Surrogate-model predictions

With ML-predicted HSE06, we obtain for Ta replacing a Hf atom next to a C atom at an interstitial site in monoclinic HfO2 a charge-conserving binding energy for Ta_Hf(-1) + C_i(-2) → Ta_Hf–C_i(-3) of 0.58 eV.
With ML-HSE06, we obtain for the first-neighbour pair formed by Cl occupying one O site and a single Co interstitial in α-Al2O3 a binding energy (positive if they attract) (Fermi level at the valence band's top) of -1 eV.